Values estimated by a neural network for materials that may not exist (not first-principles results).

Task: estimate the ML-r2SCAN result for NiSi2 on H-terminated diamond(111).
Answer: interfacial energy 0.2 J/m^2

Task: estimate the ML-r2SCAN result for the YB2/In2AsP(110) interface.
Answer: interfacial energy 0.3 J/m^2

Task: estimate the ML-r2SCAN result for the NbAu2/In2AsP(110) interface.
Answer: interfacial energy 0.9 J/m^2

Task: estimate the ML-r2SCAN result for ScNi2Ga on N-terminated diamond(110).
Answer: interfacial energy 4.7 J/m^2

Task: estimate the ML-r2SCAN result for the Mg2Au/GaAs(001) interface.
Answer: interfacial energy 0.5 J/m^2

Task: estimate the ML-r2SCAN result for the PdAs2/β-Ga2O3(100) interface.
Answer: interfacial energy 1.7 J/m^2

Q: What does ML-r2SCAN give for the YPt2/BP(110) interface?
A: The interfacial energy is 1.3 J/m^2.

Task: estimate the ML-r2SCAN result for the α-FeSi2/β-Ga2O3(-201) interface.
Answer: interfacial energy -1.1 J/m^2